Estimates for ideal, clean interfaces

CoGa3(001)/Zr(0001) interface by surrogate r2SCAN+rVV10 -> work of separation 3.6 J/m2
Al(100)/Bi2MoO6(100) interface by surrogate r2SCAN+rVV10 (remark: this method failed a lab check: work of separation) -> work of separation 1.04 J/m2
Nb5Si3(110)/FePt(100) interface by surrogate r2SCAN+rVV10 -> work of separation 4.26 J/m2
hexagonal Co(0001)/BaF2(110) interface by surrogate r2SCAN+rVV10 (remark: this method failed a lab check: work of separation) -> work of separation 0.42 J/m2
PtCoO2(0001)/ThNi2(10-11) interface by surrogate r2SCAN+rVV10 -> work of separation 5.37 J/m2
BaAg5(10-10)/TiW(100) [bcc (100)] interface by surrogate r2SCAN+rVV10 -> work of separation 2.51 J/m2
C2/m Ni3Sn4(100) on R-3 ZnSnF6(01-12) by surrogate r2SCAN+rVV10 (remark: this method failed a lab check: work of separation) -> work of separation 0.75 J/m2
Co2FeSi(111)/Ru(0001) interface by surrogate r2SCAN+rVV10 -> work of separation 4.69 J/m2
MgSiN2(100)–CuAu(101) interface by surrogate r2SCAN+rVV10 (remark: this method failed its lab check) -> work of separation 1.62 J/m2
LaGaO3(100)–Ir(001) interface by surrogate r2SCAN+rVV10 (remark: this method failed a lab check: a work of adhesion's change between two substrates) -> work of separation 1.99 J/m2
Fd-3m Ti2C(100) on Fm-3m Au(110) by surrogate r2SCAN+rVV10 -> work of separation 3.08 J/m2
Pd4S(110)/TaO2(100) interface by surrogate r2SCAN+rVV10 -> work of separation 1.59 J/m2
R-3m B13C2(01-15) on Pm-3m LuMg(110) by surrogate r2SCAN+rVV10 -> work of separation 4.05 J/m2
YScO3(110)/ZnF2(101) interface by surrogate r2SCAN+rVV10 -> work of separation 1.81 J/m2
Ta5B6(010)/ZrB2(10-11) interface by surrogate r2SCAN+rVV10 -> work of separation 5 J/m2
P-421c Pd4S(100) on Pnma PtSi(011) by surrogate r2SCAN+rVV10 -> work of separation 3.61 J/m2